Please note that all values here are machine-learned estimates of the indicated method's results, not actual calculations or measurements. Some random noise has been added.

For reference, the estimated r2SCAN segregation energy (minimum dopant energy over interface sites minus its energy within the semiconductor) for one Li atom in an interstitial position at the plane of contact between WN and Si(110) (remark: an idealized interface) is -1.3 eV.
Using estimated HSE06, we find that the neutral-pair binding energy for W at an interstitial site directly beside substitutional Se on the N site in cubic BN is -0.6 eV.
As for one Ru atom in an interstitial position at the interface that Ge(110) forms with VSi2 (CrSi2 type) (remark: an idealized interface), the segregation energy (minimum dopant energy over interface sites minus its energy within the semiconductor) with estimated r2SCAN comes out at about -3.0 eV.
When interstitial Ru added to a single B4V defect in Ge (Fd-3m) is treated with estimated HSE06, the neutral-interstitial binding energy is 3.9 eV.
The estimated HSE06 functional places the interstitial trapping energy (energy before capture minus energy after, neutral charge states throughout) for the vacancy-centred Be4V cluster in germanium with one Hf atom in an interstitial position attached at about 1.2 eV.
According to estimated r2SCAN, the segregation energy (best interface site versus semiconductor bulk, negative values favour pile-up) for the Sc_i defect where BaSi6 meets Si(001) (remark: an idealized interface) equals -0.9 eV.
For a system consisting of an interstitial Nb atom and Cr on the Ge sublattice on neighbouring sites in germanium (remark: all defects neutral), the estimated HSE06 pairwise binding energy is about 2.5 eV.
For the Ir(001)-on-β-gallia-type Al2O3(100) interface carrying an amount of N equivalent to 0.22 ML (remark: this method failed a lab check: a work of adhesion's change between two substrates), we find the estimated r2SCAN+rVV10 relaxed work of separation (cost per unit area of detaching the film, with the impurity on the more favourable face) to be 0.94 J/m2.
The estimated r2SCAN prediction for the relaxed work of separation of the Na(110)/Sc2O3(110) (bixbyite structure) interface after the addition of an amount of F equivalent to 1.25 ML (remark: not checked against measurements) is about 1.2 J/m2.
For the relaxed work of separation (impurity left on the energetically preferred surface) for an overlayer of Al3Sc(111) on rutile-type MgF2(110) with S at 9.3 atoms per nm² at the buried interface (remark: not checked against measurements), the estimated r2SCAN value is 0.52 J/m2.
What does estimated HSE06 give for the defect-pair binding energy (all species neutral, positive for attraction) of the V_Sr defect adjacent to a single Mo atom replacing Ti in SrTiO3 (I4/mcm)? 1.0 eV.
For the defect binding energy (pair and separate parts all uncharged, positive means bound) for a single Fe atom replacing Si and a single Hf atom replacing Si in adjacent positions in the SiGe (F-43m) lattice, the estimated HSE06 value is 0.7 eV.
In this work, the binding energy for vanadium on the Si sublattice immediately neighbouring the Ca-on-Si substitution in silicon (remark: all defects neutral) at the estimated HSE06 level is 3.1 eV.
Within estimated r2SCAN, the bulk-to-interface transfer energy (dopant energy at the best interface site minus that in the semiconductor) for substitutional Mg on the Si site located at the SiGe(110)/Ni2Si boundary (remark: an idealized interface) comes to -1.95 eV.
